Rough figures, taken from calculations and perturbed at random.

Based on approximate HSE06, the (0/-1) defect level above the top of the valence band for a nitrogen-on-boron antisite complexed with a nitrogen-on-boron antisite in h-boron nitride (P6₃/mmc) (remark: the host may rearrange around N_B–N_B(-1)) is estimated at 5.08 eV.
Method: approximate HSE06; property: E_bind (positive if bound) for neutral defects; structure: a gallium dopant on a silicon site complexed with a gallium dopant on a silicon site in 4H-silicon carbide (P6₃mc); value: about 0.3 eV.
Applied to a calcium dopant on an aluminum site complexed with a calcium dopant on an aluminum site in 2H-aluminum nitride, approximate HSE06 gives the E_bind (positive if bound) for neutral defects as about 0.1 eV.
In the approximate PBE0 description of a gallium dopant on a magnesium site complexed with a vacancy on the oxygen sublattice in B1 magnesium oxide, the (0/-1) defect level above the top of the valence band is about 6.3 eV.
In the case of an interstitial F atom at the Si₀.₅Ge₀.₅-on-Si(110) interface (1.19×10¹⁴/cm²) (remark: the alloy is an ordered stand-in), the impurity segregation energy (interface minus bulk Si₀.₅Ge₀.₅) from approximate HSE06 is 0.07 eV.
